Estimated by a model fitted to DFT

compound; case; functional; remark; location of ε(+1/0) above the valence band edge [eV]
silicon; S-on-Si substitution as a nearest neighbour of the Na_i defect; ML-estimated HSE06; shallow levels aren't counted; 1.04